Li7PtSi8 (space group #2)'s ML-estimated volume per atom is 16.04 Å³ per atom.